A fitted model's guesses for known or invented materials (not calculations).

With ML-r²SCAN, we obtain for WTa2C2 (C2/c, no. 15) a bandgap calculated with spin–orbit coupling (SOC) of 0.00 eV.
With ML-HSEsol, we obtain for Li6La3Pu3Br8F16 (P1, no. 1) a bandgap calculated with spin–orbit coupling (SOC) of 3.07 eV.